TbOs2Si2 (I4/mmm) was studied in ML-r2SCAN, where its elastic constant (C44) equals 89 GPa. Y5ZnTe4 (#87) was studied in ML-r2SCAN+rVV10, where its elastic constant (C44) equals 20 GPa. Within ML-r2SCAN+U, Bi2MgTiTe6 (#146) is found to have an elastic constant (C44) of 14 GPa. Within ML-r2SCAN, PrBiB2O6 (#15) is found to have an elastic constant (C44) of 47 GPa.